Estimates for ideal, clean interfaces

- WO₃(001) on a LiH(100) substrate: ML-estimated r²SCAN+rVV10 interface separation energy 0.66 J/m2
- P63/mmc Er(10-10) on I4/mcm Cr5B3(001): ML-estimated r²SCAN+rVV10 interface separation energy 4.1 J/m2
- fcc Co(111) on a NbSe₂(0001) substrate: ML-estimated r²SCAN+rVV10 interface separation energy 1.73 J/m2
- HoHg(100) on a Ti₆O(0001) substrate: ML-estimated r²SCAN+rVV10 interface separation energy 3.25 J/m2
- ScPd₃(100) on a Pd₂₀Te₇(011̄2) substrate: ML-estimated r²SCAN+rVV10 interface separation energy 3.25 J/m2
- Ti(0001)/C-terminated W₂C(110) interface: ML-estimated r²SCAN+rVV10 (remark: this method has passed no lab check, and failed one on pairs that react) work of interfacial separation per unit area 5.37 J/m2
- P6/mmm TaB2(0001) on Fm-3m Ac(111): ML-estimated r²SCAN+rVV10 interface separation energy 3.31 J/m2
- Ir(100) on a Ni₂Si(101) substrate: ML-estimated r²SCAN+rVV10 interface separation energy 4.98 J/m2
- TiB(001) on a Sm₂O₂S(011̄1) substrate: ML-estimated r²SCAN+rVV10 (remark: this method failed a lab check: work of separation) interface separation energy 2.13 J/m2
- cubic ZnS(110) on a GaF₃(0001) substrate: ML-estimated r²SCAN+rVV10 interface separation energy 0.63 J/m2
- Pd₂Ge(101̄0) on a Ti₅Si₄(001) substrate: ML-estimated r²SCAN+rVV10 interface separation energy 3.9 J/m2
- Pd(100) on a Ru₅Si₃(110) substrate: ML-estimated r²SCAN+rVV10 interface separation energy 4.26 J/m2
- Pb₃O₄(100) on a GdVO₄(110) substrate: ML-estimated r²SCAN+rVV10 interface separation energy 0.67 J/m2
- cubic TaN(100) on an Yb(110) substrate: ML-estimated r²SCAN+rVV10 interface separation energy 1.48 J/m2
- TbAs(100) on a Mo₃B₂(201) substrate: ML-estimated r²SCAN+rVV10 interface separation energy 2.29 J/m2
- CaGeN₂(101) on a Hf₂N₂S(0001) substrate: ML-estimated r²SCAN+rVV10 interface separation energy 1.49 J/m2
- Pm-3m BaMoO3(110) on Fm-3m PbTe(110): ML-estimated r²SCAN+rVV10 (remark: this method failed a lab check: work of separation) interface separation energy 0.69 J/m2
- Pbcn W2C(010) on Fd-3m LaRh2(111): ML-estimated r²SCAN+rVV10 interface separation energy 3.75 J/m2
- MgAl₂Se₄(0001) on an Ag₂BaS₂(0001) substrate: ML-estimated r²SCAN+rVV10 interface separation energy 0.38 J/m2
- Ni₃Se₂(101̄1) on a LaCuO₂(011̄2) substrate: ML-estimated r²SCAN+rVV10 (remark: this method failed a lab check: work of separation) interface separation energy 0.74 J/m2
- YB₄(001) on a MoSi₂(001) substrate: ML-estimated r²SCAN+rVV10 interface separation energy 3.1 J/m2
- NiSb(101̄0) on a V₂GaC(0001) substrate: ML-estimated r²SCAN+rVV10 interface separation energy 3.03 J/m2
- Ce(111) on HfGeO4(001) (scheelite structure): ML-estimated r²SCAN+rVV10 (remark: this method failed a lab check: a work of adhesion's change between two substrates) work of interfacial separation per unit area 2.78 J/m2
- Mo₃B₂(110) on a MoP(101̄1) substrate: ML-estimated r²SCAN+rVV10 interface separation energy 5.31 J/m2
- KO(110) on a CsS(011) substrate: ML-estimated r²SCAN+rVV10 interface separation energy 0.34 J/m2
- V₃B₄(001) on a BiPO₄(101̄0) substrate: ML-estimated r²SCAN+rVV10 (remark: this method failed a lab check: work of separation) interface separation energy 2.4 J/m2
- NbGa₃(112) on a CoSi₂(110) substrate: ML-estimated r²SCAN+rVV10 interface separation energy 2.81 J/m2
- Fm-3m Ni(100) on Pm-3m Fe4N(100): ML-estimated r²SCAN+rVV10 interface separation energy 5 J/m2
- Ir₄Si₅(001) on a Ti₃Se₄(112̄0) substrate: ML-estimated r²SCAN+rVV10 interface separation energy 1.22 J/m2
- P-6m2 WN(10-10) on F-43m InAs(100): ML-estimated r²SCAN+rVV10 (remark: this method failed a lab check: work of separation) interface separation energy 0.55 J/m2
- Ta(110) on Sn-ended SrSnO3(010) (orthorhombic perovskite structure): ML-estimated r²SCAN+rVV10 (remark: this method failed a lab check: a work of adhesion's change between two substrates) work of interfacial separation per unit area 3.89 J/m2
- NbGe₂(101̄1) on a La₂O₂Se(0001) substrate: ML-estimated r²SCAN+rVV10 (remark: this method failed a lab check: work of separation) interface separation energy 1.11 J/m2